{"compound": "BaSc2Si3O10", "space_group": "P2_1/m", "system": "Al-on-Sc substitution", "method": "ML-DD-RSH-CAM", "remark": "further charges may be stable", "transition level above valence band (0/-1) [eV]": 7.18}
{"compound": "Tm4Sn3S12", "space_group": "Cmce", "system": "Fe-on-Sn substitution", "method": "ML-r2SCAN+rVV10 with HSE06 band edges", "remark": "further charges may be stable; 4f levels left out", "transition level above valence band (0/-1) [eV]": 0.76}
{"compound": "Cs4HgCdAsP", "space_group": "R3m", "system": "B-on-P substitution", "method": "ML-r2SCAN with HSE06 band edges", "remark": "further charges may be stable", "transition level above valence band (0/-1) [eV]": 1.16}
{"compound": "CuAlO2", "space_group": "P63/mmc", "system": "Zn on Cu's site", "method": "ML-r2SCAN with HSE06 band edges", "remark": "further charges may be stable", "transition level above valence band (0/-1) [eV]": 3.03}